Surrogate-model predictions

{"compound": "marcasite-type NiSb2 (101) on a hexagonal PtSn (10-11) substrate", "method": "surrogate r²SCAN+rVV10", "work of separation (WoS) [J/m2]": 1.9}
{"compound": "I41md NbAs(103) on Pm-3m HoRh(110)", "method": "surrogate r²SCAN+rVV10", "work of separation (WoS) [J/m2]": 2.6}
{"compound": "tetragonal MoSi2 (001) on a fluorite-type PrH2 (110) substrate", "method": "surrogate r²SCAN+rVV10", "work of separation (WoS) [J/m2]": 2}
{"compound": "tetragonal Ba4As2O (001) on a monoclinic HfZrO4 (001) [ferroelectric hafnia (100)] substrate", "method": "surrogate r²SCAN+rVV10", "work of separation (WoS) [J/m2]": 1}
{"compound": "Pm-3m MgAu(111) on P63/mmc Mg(0001)", "method": "surrogate r²SCAN+rVV10", "work of separation (WoS) [J/m2]": 1.9}
{"compound": "trigonal HfTe2 (0001) on a fcc Ac (111) substrate", "method": "surrogate r²SCAN+rVV10", "work of separation (WoS) [J/m2]": 1.6}
{"compound": "C2/c Cu6Sn5(100) on Im-3m Fe(110)", "method": "surrogate r²SCAN+rVV10", "work of separation (WoS) [J/m2]": 2.8}
{"compound": "Im-3m Fe(110) on R-3m AgInO2(01-12)", "method": "surrogate r²SCAN+rVV10", "remark": "this method failed a lab check: work of separation", "work of separation (WoS) [J/m2]": 2.3}
{"compound": "tetragonal MnIr (101) on a fcc Cu (110) substrate", "method": "surrogate r²SCAN+rVV10", "work of separation (WoS) [J/m2]": 3.3}
{"compound": "hexagonal Sr (10-10) on a cubic ScSb (100) substrate", "method": "surrogate r²SCAN+rVV10", "work of separation (WoS) [J/m2]": 1.2}
{"compound": "hexagonal Ru (0001) on a tetragonal CdAs2 (110) substrate", "method": "surrogate r²SCAN+rVV10", "remark": "this method failed a lab check: work of separation", "work of separation (WoS) [J/m2]": 2.8}
{"compound": "bcc Na (100) on a trigonal BaZnO2 (01-12) substrate", "method": "surrogate r²SCAN+rVV10", "remark": "this method failed a lab check: work of separation", "work of separation (WoS) [J/m2]": 0.6}
{"compound": "cubic MgAg (100) on a TiO2 (100) [P4_2/mnm] substrate", "method": "surrogate r²SCAN+rVV10", "remark": "this method failed a lab check: work of separation", "work of separation (WoS) [J/m2]": 1.6}
{"compound": "rutile IrO2 (100) on an orthorhombic SrSn (001) substrate", "method": "surrogate r²SCAN+rVV10", "work of separation (WoS) [J/m2]": 2.5}
{"compound": "Pt(111) on Si-ended W5Si3(110) (W5Si3 structure)", "method": "surrogate r²SCAN+rVV10", "remark": "this method has passed no lab check, and failed one on pairs that react", "interfacial cleavage energy [J/m2]": 4.3}
{"compound": "rhombohedral CaPtF6 (01-12) on an α-BiTaO4 (010) substrate", "method": "surrogate r²SCAN+rVV10", "work of separation (WoS) [J/m2]": 0.3}